# Surrogate-model predictions for real and hypothetical materials (not simulated directly)

We ran ML-r2SCAN on the (1 0 0) facet of Ba₄In₂O₇ (space group P2₁/c, monoclinic) and found that its ionization potential is 4.1 eV.
We ran ML-HSE06 on substitutional arsenic on the oxygen site (As_{O}) in C₁₈H₃₂CdN₆O₈ (space group C2, monoclinic) (remark: further charges may be stable) and found that its transition level above valence band (0/-1) is 3.7 eV.
We ran ML-HSE06 + SOC on the junction between Si₀.₇₈₁₂₅Ge₀.₂₁₈₇₅ and Si₀.₈₁₂₅Ge₀.₁₈₇₅, (001) orientation, at the in-plane lattice constant of Ge₀.₉₀₆₂₅Sn₀.₀₉₃₇₅ (remark: this method failed a lab check) and found that its electron barrier from the first layer into the second is 0.0 eV.
We ran ML-r2SCAN on a-ZrO₂ covered by ZnV (remark: a learned potential made the glass; this method failed a lab check) and found that its effective work function is 3.9 eV.